Crystal  Space group  Theory  Interband ε2 at 5 eV
ScZn₂Ga₆  No. 191  ML-r2SCAN meta-GGA  4.26
Ti5Al5Si6  I4mm  ML-r2SCAN meta-GGA  16.5
ordered LaMg₀.₂₅Zn₀.₇₅  No. 47  ML-r2SCAN meta-GGA  5.51
ScNi2Sb2  P4/nmm  ML-r2SCAN meta-GGA  8.34
Ir₂CoPtC  No. 123  ML-r2SCAN meta-GGA  8.7
Ta₄MnPd  No. 65  ML-r2SCAN meta-GGA  12.6
Eu₆Mn₃Ge₃O₅F₂₅  No. 12  ML-r²SCAN+U  0.648
La₁₂Zr₂TiAl₅Sb₁₀  No. 164  ML-r²SCAN+rVV10  9.3